Surrogate-model predictions

{"formula": "ZnTe", "sg": "F-43m", "case": "vacancy of Te next to interstitial F", "xc": "surrogate HSE06", "association energy (V_Te× + F_i′ ⇌ (V_Te-F_i)′, energy released on pairing) [eV]": 0.76}
{"formula": "monoclinic HfZrO4", "sg": "Pc, No. 7", "case": "Ge_Zr-Ta_Hf complex, ordered alloy", "xc": "ML-HSE06", "association energy (Ge_Zr′′ + Ta_Hf′′′ ⇌ (Ge_Zr-Ta_Hf)′′′′′, energy released on pairing) [eV]": -0.45}
{"formula": "rutile GeO2", "sg": "P42/mnm, No. 136", "case": "Ca_Ge-Zr_Ge complex", "xc": "ML-predicted HSE06", "association energy (Ca_Ge′′ + Zr_Ge× ⇌ (Ca_Ge-Zr_Ge)′′, energy released on pairing) [eV]": 0.1}
{"formula": "m-ZrO2", "case": "In_Zr-Ti_Zr complex", "xc": "ML-predicted HSE06", "association energy (In_Zr′ + Ti_Zr× ⇌ (In_Zr-Ti_Zr)′, energy released on pairing) [eV]": 0.14}
{"formula": "beta-Ga2O3", "sg": "C2/m, No. 12", "case": "N_O-P_O complex", "xc": "estimated HSE06", "association energy (Fermi energy at the conduction band edge, energy released on pairing) [eV]": -0.29}
{"formula": "GaN", "case": "F_N-Cl_i complex", "xc": "ML-predicted HSE06", "association energy (F_N•• + Cl_i′ ⇌ (F_N-Cl_i)•, energy released on pairing) [eV]": 2.69}
{"formula": "CuAu-I ordered InGaAs2", "sg": "P-4m2", "case": "Sn on In's site next to Zr on Ga's site, an ordered alloy", "xc": "ML-HSE06", "association energy (Fermi energy at the valence band edge, energy released on pairing) [eV]": -0.25}
{"formula": "anatase TiO2", "sg": "I41/amd, No. 141", "case": "Li_Ti-V_Ti complex", "xc": "ML-estimated HSE06", "association energy (Fermi energy at the conduction band edge, energy released on pairing) [eV]": -0.83}
{"formula": "baddeleyite-type HfO2", "case": "Lu_Hf-Sn_Hf complex", "xc": "estimated HSE06", "association energy (Fermi energy at mid-gap, energy released on pairing) [eV]": 0.06}
{"formula": "InP", "case": "Ca_In-K_In complex", "xc": "ML-predicted HSE06", "association energy (Ca_In′ + K_In•• ⇌ (Ca_In-K_In)•, energy released on pairing) [eV]": 0.62}
{"formula": "α-Al2O3", "sg": "R-3c, No. 167", "case": "Hf_Al-Sn_Al complex", "xc": "ML-estimated HSE06", "association energy (Hf_Al′ + Sn_Al′ ⇌ (Hf_Al-Sn_Al)′′, energy released on pairing) [eV]": 1.22}
{"formula": "cubic Y2O3", "case": "substitutional Mo on the Y site neighboring interstitial vanadium", "xc": "ML-estimated HSE06", "association energy (neutral pair from neutral constituents, energy released on pairing) [eV]": 1.37}
{"formula": "zinc-blende ZnSe", "sg": "F-43m", "case": "B on Zn's site next to Re on Zn's site", "xc": "surrogate HSE06", "association energy (Fermi energy at the conduction band edge, energy released on pairing) [eV]": 0.58}
{"formula": "h-BN", "sg": "P63/mmc, No. 194", "case": "Cd_B-Sc_B complex", "xc": "surrogate HSE06", "association energy (Cd_B′ + Sc_B× ⇌ (Cd_B-Sc_B)′, energy released on pairing) [eV]": 0.25}
{"formula": "3C-SiC", "case": "P_Si-Cl_i complex", "xc": "surrogate HSE06", "association energy (Fermi energy at mid-gap, energy released on pairing) [eV]": -0.35}
{"formula": "CdTe", "case": "I_Te-Be_i complex", "xc": "ML-estimated HSE06", "association energy (neutral pair from neutral constituents, energy released on pairing) [eV]": 0.27}
{"formula": "monoclinic InGaZnO4", "sg": "P2/m, No. 10", "case": "Ag_Ga-Lu_In complex, ordered alloy", "xc": "ML-predicted HSE06", "association energy (Fermi energy at the valence band edge, energy released on pairing) [eV]": 0.04}
{"formula": "2H-WS2", "sg": "P63/mmc", "case": "N on S's site next to Si on S's site", "xc": "surrogate HSE06", "association energy (N_S× + Si_S× ⇌ (N_S-Si_S)×, energy released on pairing) [eV]": 0.67}
{"formula": "alpha-CaF2", "case": "In_Ca-V_Ca complex", "xc": "ML-predicted HSE06", "association energy (neutral pair from neutral constituents, energy released on pairing) [eV]": 6.71}
{"formula": "Si2N2O", "sg": "Cmc21", "case": "F on O's site next to Sb on Si's site", "xc": "estimated HSE06", "association energy (F_O′ + Sb_Si′′′ ⇌ (F_O-Sb_Si)′′′′, energy released on pairing) [eV]": 0.65}
{"formula": "hafnon (HfSiO4)", "case": "Lu_Si-H_i complex", "xc": "estimated HSE06", "association energy (Fermi energy at the valence band edge, energy released on pairing) [eV]": 0.18}
{"formula": "2H-WSe2", "case": "Ca_W-V_W complex", "xc": "ML-estimated HSE06", "association energy (Ca_W′ + V_W′ ⇌ (Ca_W-V_W)′′, energy released on pairing) [eV]": 1.77}
{"formula": "GaAs", "case": "Te_As-Li_i complex", "xc": "surrogate HSE06", "association energy (Te_As• + Li_i• ⇌ (Te_As-Li_i)••, energy released on pairing) [eV]": -0.34}
{"formula": "zinc-blende ZnS", "sg": "F-43m, No. 216", "case": "Mn_Zn-Li_i complex", "xc": "ML-estimated HSE06", "association energy (Fermi energy at mid-gap, energy released on pairing) [eV]": 0.18}
{"formula": "rhombohedral perovskite LaAlO3", "case": "Be_Al-H_i complex", "xc": "ML-estimated HSE06", "association energy (Be_Al× + H_i• ⇌ (Be_Al-H_i)•, energy released on pairing) [eV]": 0.6}
{"formula": "cubic Sc2O3", "case": "V_O-Li_i complex", "xc": "ML-estimated HSE06", "association energy (Fermi energy at the conduction band edge, energy released on pairing) [eV]": 0.9}
{"formula": "Si", "case": "C_Si-Co_i complex", "xc": "ML-HSE06", "association energy (neutral pair from neutral constituents, energy released on pairing) [eV]": 0.08}
{"formula": "zinc-blende SiGe", "case": "As_Ge-P_Ge complex, ordered alloy", "xc": "ML-HSE06", "association energy (Fermi energy at the valence band edge, energy released on pairing) [eV]": -0.33}
{"formula": "AlN", "case": "As_N-Zr_Al complex", "xc": "ML-HSE06", "association energy (As_N× + Zr_Al× ⇌ (As_N-Zr_Al)×, energy released on pairing) [eV]": 0.41}
{"formula": "bixbyite In2O3", "sg": "Ia-3, No. 206", "case": "Ca_In-Mn_i complex", "xc": "ML-estimated HSE06", "association energy (neutral pair from neutral constituents, energy released on pairing) [eV]": 2.69}
{"formula": "tetragonal rutile SnO2", "case": "Be_Sn-N_O complex", "xc": "ML-predicted HSE06", "association energy (neutral pair from neutral constituents, energy released on pairing) [eV]": 1.75}
{"formula": "Ge", "case": "C_Ge-Te_Ge complex", "xc": "surrogate HSE06", "association energy (C_Ge× + Te_Ge•• + 2 e⁻ ⇌ (C_Ge-Te_Ge)×, energy released on pairing) [eV]": 0.42}